Surrogate-model predictions

monoclinic HfO2, complex of an extra, interstitial hydrogen atom and a Li_i interstitial | ML-HSE06 (remark: shallow levels aren't counted) | depth of the 0/-2 level below the CBM 0 eV